Approximate values from a learned model for possibly hypothetical materials (not first-principles results):

ML-r²SCAN+rVV10 with HSE06 band edges run on film of TiN (001) on MgTiO3 (0001) (ilmenite type) finished: n-type Schottky barrier height = 0.73 eV
ML-r²SCAN+rVV10 run on CuSc2Te2F4 (R-3) finished: predicted E_gap = 0.00 eV
ML-HSE06 + SOC run on InxAl1−xAs (x = 0.0625)/In0.875Ga0.125As0.8125P0.1875 (substrate: InAs0.75P0.25(001)) (remark: this method failed a lab check) finished: conduction band offset Ec(In0.875Ga0.125As0.8125P0.1875) − Ec(In0.0625Al0.9375As) = -0.76 eV
ML-HSE06 run on a-Ga0.13Se0.32S0.55 (remark: a learned potential made the glass) finished: predicted gap without tail states = 2.09 eV
ML-r²SCAN+rVV10 run on a-Nb0.69Ti0.22Zr0.09O2.345 (remark: a learned potential made the glass) finished: formation energy = -3.01 eV atom⁻¹
ML-r2SCAN run on Sm3Co3Ga (Cmcm), (011) surface finished: work function Φ = 2.84 eV
ML-r2SCAN run on Mg3SiSe4(110) surface (I-42m) finished: surface energy σ = 0.36 J m⁻²
ML-r2SCAN run on Na2La2Ga(BO3)3 (Amm2) finished: E_form = -2.75 eV atom⁻¹